Values estimated by a neural network for materials that may not exist:

* a-Ge29Bi19Se27Te25: ML-HSE (remark: a learned potential made the glass) estimated E_gap (excl. tail states) 1.52 eV
* a-Si13As15Se72: ML-HSE (remark: a learned potential made the glass) estimated E_gap (excl. tail states) 2.44 eV
* a-Si0.68Al0.26La0.06O0.998N0.561: ML-r²SCAN (remark: a learned potential made the glass) estimated bandgap with tail states 3.34 eV
* amorphous 59.3GeO2–23.5Ta2O5–17.3MgO (mol%): ML-HSE (remark: a learned potential made the glass) estimated bandgap with tail states 4.79 eV
* amorphous Ta oxynitride with 23% N: ML-r²SCAN (remark: a learned potential made the glass) estimated bandgap with tail states 2.64 eV
* amorphous 36.1Y2O3–36.7SiO2–27.2TiO2 (mol%): ML-r²SCAN (remark: a learned potential made the glass) estimated bandgap with tail states 3.51 eV
* a-Sc0.46Si0.44Ti0.1O1.265N0.336: ML-HSE (remark: a learned potential made the glass) estimated bandgap with tail states 3.74 eV
* amorphous 62.1SiO2–25.5Y2O3–12.4Ta2O5 (mol%): ML-HSE (remark: a learned potential made the glass) estimated bandgap with tail states 5.29 eV
* amorphous 52.5Sc2O3–29.5SiO2–11.5La2O3–6.6TiO2 (mol%): ML-r²SCAN (remark: a learned potential made the glass) estimated bandgap with tail states 3.81 eV
* a-Sb29Se59S12: ML-r2SCAN+D3 (remark: a learned potential made the glass) estimated E_gap (excl. tail states) 1.07 eV
* a-Si0.54Y0.34Al0.12O1.541N0.152: ML-r²SCAN (remark: a learned potential made the glass) estimated bandgap with tail states 4.06 eV
* amorphous 44.8Al2O3–40SiO2–15.2La2O3 (mol%): ML-HSE (remark: a learned potential made the glass) estimated bandgap with tail states 5.51 eV
* amorphous 60.9SiO2–18.5MgO–8.7Al2O3–12SrO (mol%): ML-HSE (remark: a learned potential made the glass) estimated bandgap with tail states 5.50 eV
* amorphous Si43Al38La19 oxide: ML-HSE (remark: a learned potential made the glass) estimated bandgap with tail states 5.62 eV
* a-Ge20As24Si7S49: ML-r2SCAN+D3 (remark: a learned potential made the glass) estimated E_gap (excl. tail states) 1.89 eV
* amorphous 46MgO–39.1SiO2–14.9Al2O3 (mol%): ML-HSE (remark: a learned potential made the glass) estimated bandgap with tail states 5.27 eV